Calculated results with some random noise added

Within approximate HSE06, C on O's site next to Zr on Hf's site in monoclinic HfO2 is found to have a binding energy (positive if they attract) (C_O(+4) + Zr_Hf(0) → C_O–Zr_Hf(+4)) of 0 eV.
Within approximate HSE06, the first-neighbour pair formed by one Si atom in place of a host Ga atom and N at a site normally held by O in β-Ga2O3 (remark: N_O–Si_Ga(+5) is lower with its parts further apart; N_O–Si_Ga(+5) has rearranged away from the named sites; the host may rearrange around N_O–Si_Ga(+5); N_O–Si_Ga(+5) may not be converged) is found to have a location of ε(+5/+2) above the valence band edge of 0.83 eV.
Within approximate HSE06, H interstitial carrying total charge -1 in zinc-blende ZnTe is found to have a long-range migration barrier (in all three dimensions) of 1.06 eV.
The first-neighbour pair formed by W substituting for Hf and an interstitial O atom in Hf0.5Zr0.5O2 in hafnia's polar orthorhombic form, with Hf and Zr in alternate (001) planes was studied in approximate HSE06, where its binding energy (positive if they attract) (between neutral defects) equals 2.95 eV.
Within approximate HSE06, a complex of P in place of one In atom and Zn in place of one In atom in zinc-blende InP is found to have a binding energy in the neutral charge state of 1.43 eV.
C on O's site next to Zr on Al's site in α-Al2O3 [R-3c] was studied in approximate HSE06 (remark: C_O–Zr_Al(-2) is lower with its parts further apart; C_O–Zr_Al(-2) has rearranged away from the named sites; the host may rearrange around C_O–Zr_Al(-2); C_O–Zr_Al(-3) has rearranged away from the named sites; the host may rearrange around C_O–Zr_Al(-3)), where its distance of the -2/-3 level below the conduction band equals 0.35 eV.
The As_Si-Cl_C pair in 4H-SiC was studied in approximate HSE06 (remark: As_Si–Cl_C(+4) may not be converged), where its binding energy (attraction positive) for As_Si(+1) + Cl_C(+3) → As_Si–Cl_C(+4) equals -2 eV.
Si on the Hf sublattice adjacent to one Si atom in place of a host Hf atom in hafnon, HfSiO4 was studied in approximate HSE06 (remark: some electrons of Si_Hf–Si_Hf(-4) may be the host's own; Si_Hf–Si_Hf(-4) may not be converged), where its -2/-4 charge-state transition energy above the VBM equals 7 eV.
Within approximate HSE06, Na at a Mg site next to a H interstitial in rock-salt MgO is found to have a complex binding energy for total charge -2 of -0.66 eV.
Interstitial F with the H_i defect as its nearest neighbour in bixbyite In2O3 was studied in approximate HSE06, where its +1/0 ionization level above the VBM equals 0.6 eV.
Within approximate HSE06, a single B atom replacing Ga immediately neighbouring a single Sc atom replacing Ga in hexagonal GaN is found to have a fixed-charge binding energy for B_Ga(+1) + Sc_Ga(0) → B_Ga–Sc_Ga(+1) of 0.25 eV.
Within approximate HSE06, a complex of Ta on the Zr site and the O vacancy in monoclinic ZrO2 [P21/c] is found to have a ε(-1/-3) referenced to the valence band edge of 5.35 eV.
Within approximate HSE06, the N_Si-Ni_i pair in silicon (remark: the host may rearrange around N_Si–Ni_i(0)) is found to have a reaction energy gain for N_Si(0) + Ni_i(0) → N_Si–Ni_i(0) of 0.46 eV.
Within approximate HSE06, a B atom occupying a Be site paired with a F atom occupying an O site in alpha-BeO (remark: B_Be–F_O can rearrange into a lower defect) is found to have a transition level above valence band (-1/-2) of 8 eV.
Within approximate HSE06, a vacancy on the N sublattice directly beside Ga occupying one Al site in wurtzite AlN is found to have a complex binding energy, Ga_Al(0) + v_N(-1) → Ga_Al–v_N(-1) of 1.16 eV.